Machine-learning estimates, not calculations

ML-predicted r²SCAN+rVV10 predicts that Pt(001)/SrVO$_3$(110) (remark: this method has passed no lab check, and failed one on pairs that react) has a work of separation of 1.47 J/m². ML-predicted r²SCAN+rVV10 gives Ta$_3$Al$_2$C(100) covered by TaC(100) a work of separation of 3.46 J/m². ML-predicted r²SCAN+rVV10 gives Cu(110) covered by VB(010) a work of separation of 4.02 J/m². ML-predicted r²SCAN+rVV10 gives SrS(100) covered by SrTe(100) a work of separation of 0.34 J/m². ML-predicted r²SCAN+rVV10 gives hexagonal GaN(10$\bar{1}$0) covered by Cr$_2$O$_3$(01$\bar{1}$2) a work of separation of 1.56 J/m². ML-predicted r²SCAN+rVV10 predicts that Pnma NiGe(001) on I41md TaAs(103) has a work of separation of 2.18 J/m². ML-predicted r²SCAN+rVV10 gives Ce(111)/CaF$_2$(111) (remark: this method failed a lab check: a work of adhesion's change between two substrates) a work of separation of 0.66 J/m². ML-predicted r²SCAN+rVV10 gives LiF(100) covered by InGaP$_2$(001) [zincblende (100)] a work of separation of 0.37 J/m². ML-predicted r²SCAN+rVV10 predicts that Ru(0001) on MoN(10−11) (δ-MoN structure) (remark: this method has passed no lab check, and failed one on pairs that react) has a work of separation of 4.05 J/m². ML-predicted r²SCAN+rVV10 gives Ho$_2$O$_2$Se(01$\bar{1}$1) covered by ZrTe(10$\bar{1}$0) (remark: this method failed a lab check: work of separation) a work of separation of 0.42 J/m². ML-predicted r²SCAN+rVV10 predicts that ScPt$_3$(100) covered by Bi(0001) has a work of separation of 2.18 J/m². ML-predicted r²SCAN+rVV10 predicts that AgInSe$_2$(101) covered by NbPd$_3$(112) (remark: this method failed a lab check: work of separation) has a work of separation of 1.96 J/m². ML-predicted r²SCAN+rVV10 predicts that TiRe(110) covered by NdGa$_2$(0001) has a work of separation of 3.49 J/m². ML-predicted r²SCAN+rVV10 gives Ta$_2$C(0001) covered by NbGa$_3$(001) a work of separation of 4.77 J/m². ML-predicted r²SCAN+rVV10 predicts that P63/mmc MnSb(10-11) on P42/mnm Ti2N(110) has a work of separation of 3.33 J/m². ML-predicted r²SCAN+rVV10 gives Ni$_3$Si(111) covered by TiN(100) a work of separation of 2.22 J/m². ML-predicted r²SCAN+rVV10 predicts that Ca(001) on RhSi(110) (FeSi structure) (remark: this method has passed no lab check, and failed one on pairs that react) has a work of separation of 2.34 J/m². ML-predicted r²SCAN+rVV10 gives Cr$_3$C(001) covered by Cr$_2$AlC(0001) a work of separation of 6.07 J/m². ML-predicted r²SCAN+rVV10 predicts that P42/mnm IrO2(110) on Im-3m V(100) has a work of separation of 5.35 J/m². ML-predicted r²SCAN+rVV10 gives MoP(10$\bar{1}$1) covered by Sr$_2$Ru$_3$O$_{10}$(100) a work of separation of 2.1 J/m². ML-predicted r²SCAN+rVV10 predicts that Ir(110) covered by SrPd$_2$(100) has a work of separation of 3.41 J/m². ML-predicted r²SCAN+rVV10 predicts that Fm-3m Ag(100) on P63/mmc BaAgP(10-10) (remark: this method failed a lab check: work of separation) has a work of separation of 1.02 J/m². ML-predicted r²SCAN+rVV10 gives LiO(10$\bar{1}$2) covered by PtSe$_2$(0001) (remark: this method failed a lab check: work of separation) a work of separation of 0.4 J/m². ML-predicted r²SCAN+rVV10 predicts that PtSe$_2$(0001) covered by Pd$_2$B(110) has a work of separation of 1.03 J/m². ML-predicted r²SCAN+rVV10 gives BaZnF$_4$(110) covered by CsS(011) a work of separation of 0.52 J/m². ML-predicted r²SCAN+rVV10 predicts that Na$_2$S(111) covered by Hf$_5$Al$_3$N(10$\bar{1}$1) (remark: this method failed a lab check: work of separation) has a work of separation of 0.92 J/m². ML-predicted r²SCAN+rVV10 predicts that Fm-3m Li2O(111) on P-3m1 SnS2(0001) has a work of separation of 0.34 J/m². ML-predicted r²SCAN+rVV10 predicts that V(110)/Nb$_2$C(01$\bar{1}$1) (remark: this method has passed no lab check, and failed one on pairs that react) has a work of separation of 4.67 J/m². ML-predicted r²SCAN+rVV10 gives NbRh$_3$(100) covered by NiSi$_2$(111) a work of separation of 4.34 J/m². ML-predicted r²SCAN+rVV10 predicts that ZnAs(001) covered by monoclinic MoO$_2$(100) (remark: this method failed a lab check: work of separation) has a work of separation of 0.71 J/m². ML-predicted r²SCAN+rVV10 predicts that SnS(100) covered by Ni$_3$Ge(111) (remark: this method failed a lab check: work of separation) has a work of separation of 1.28 J/m². ML-predicted r²SCAN+rVV10 gives MoSe$_2$(0001) covered by ZrRh$_3$(100) (remark: this method failed a lab check: work of separation) a work of separation of 1.7 J/m².